Estimates for ideal, clean interfaces

ML-r2SCAN+rVV10 gives Mg(0001) on CaWO4(112) (remark: this method failed a lab check: a work of adhesion's change between two substrates) a reversible work per unit area to separate the interface into two free surfaces of 0.63 J m⁻².